Output of a DFT surrogate for materials that may not exist (not simulated directly)

Within ML-r2SCAN+rVV10, the La5Ce5Sn2Ge2Bi4 (1 1 -1) surface (No. 8) is found to have a surface energy of 1.03 J/m2.